{"formula": "Co4CuAgRh5", "sg": "C2/m, No. 12", "xc": "ML-r2SCAN", "electronic density of states at the Fermi level N(E_F) [per eV per atom]": 0.74}
{"formula": "ThCoZnGe2", "sg": "I-4m2", "xc": "ML-r2SCAN", "electronic density of states at the Fermi level N(E_F) [per eV per atom]": 0.262}
{"formula": "Pd6Ga2Sb", "sg": "P-62m, No. 189", "xc": "ML-r2SCAN", "electronic density of states at the Fermi level N(E_F) [per eV per atom]": 0.339}
{"formula": "Sr2Au5Ge3", "sg": "P-4, No. 81", "xc": "ML-r2SCAN", "electronic density of states at the Fermi level N(E_F) [per eV per atom]": 0.344}
{"formula": "Mg8Al31Ag3Ir6", "sg": "Cmcm, No. 63", "xc": "ML-r2SCAN", "electronic density of states at the Fermi level N(E_F) [per eV per atom]": 0.284}
{"formula": "Mo2Fe2SiAs", "sg": "Pmc21, No. 26", "xc": "ML-r2SCAN", "electronic density of states at the Fermi level N(E_F) [per eV per atom]": 0.624}
{"formula": "BaHo2BS4", "sg": "I-42m, No. 121", "xc": "ML-r2SCAN", "electronic density of states at the Fermi level N(E_F) [per eV per atom]": 0.215}
{"formula": "Al9Zn2Co8Ir3Ru", "sg": "I4/mmm, No. 139", "xc": "ML-r2SCAN", "electronic density of states at the Fermi level N(E_F) [per eV per atom]": 0.210}
{"formula": "Ta5Mo2", "sg": "R-3m, No. 166", "xc": "ML-r2SCAN", "electronic density of states at the Fermi level N(E_F) [per eV per atom]": 0.89}
{"formula": "LuTaNi12Mo5", "sg": "P-6", "xc": "ML-r2SCAN", "electronic density of states at the Fermi level N(E_F) [per eV per atom]": 0.82}
{"formula": "AlPd2Te3", "sg": "P-3m1, No. 164", "xc": "ML-r2SCAN", "electronic density of states at the Fermi level N(E_F) [per eV per atom]": 0.321}
{"formula": "CrMn2Ge", "sg": "I-4, No. 82", "xc": "ML-r2SCAN", "electronic density of states at the Fermi level N(E_F) [per eV per atom]": 0.563}
{"formula": "Ta2Cu9Al", "sg": "P4/mmm", "xc": "ML-r2SCAN", "electronic density of states at the Fermi level N(E_F) [per eV per atom]": 0.479}
{"formula": "LiZnCu3Sn4O", "sg": "P21/m, No. 11", "xc": "ML-r2SCAN", "electronic density of states at the Fermi level N(E_F) [per eV per atom]": 0.257}
{"formula": "Pd3Cr2Ga9", "sg": "Immm, No. 71", "xc": "ML-r2SCAN", "electronic density of states at the Fermi level N(E_F) [per eV per atom]": 0.237}
{"formula": "MgScNi6As2Ru3Rh5", "sg": "Pm, No. 6", "xc": "ML-r2SCAN", "electronic density of states at the Fermi level N(E_F) [per eV per atom]": 0.71}
{"formula": "Ti6ZrN", "sg": "R-3, No. 148", "xc": "ML-r2SCAN", "electronic density of states at the Fermi level N(E_F) [per eV per atom]": 0.78}
{"formula": "V4WRu5", "sg": "P4/mmm, No. 123", "xc": "ML-r2SCAN", "electronic density of states at the Fermi level N(E_F) [per eV per atom]": 0.94}
{"formula": "Pd6Ga2P", "sg": "P-62m, No. 189", "xc": "ML-r2SCAN", "electronic density of states at the Fermi level N(E_F) [per eV per atom]": 0.315}
{"formula": "TiMnCo4", "sg": "F-43m, No. 216", "xc": "ML-r2SCAN", "electronic density of states at the Fermi level N(E_F) [per eV per atom]": 0.97}
{"formula": "Sr5LaHg6", "sg": "Cmmm", "xc": "ML-r2SCAN", "electronic density of states at the Fermi level N(E_F) [per eV per atom]": 0.660}
{"formula": "Y2Pt4Sr3Al", "sg": "P-4m2, No. 115", "xc": "ML-r2SCAN", "electronic density of states at the Fermi level N(E_F) [per eV per atom]": 0.538}
{"formula": "HoZn16Hf7O32", "sg": "C2/m, No. 12", "xc": "ML-r2SCAN", "electronic density of states at the Fermi level N(E_F) [per eV per atom]": 0.132}
{"formula": "SrCaZnTi", "sg": "F-43m, No. 216", "xc": "ML-r2SCAN", "electronic density of states at the Fermi level N(E_F) [per eV per atom]": 0.689}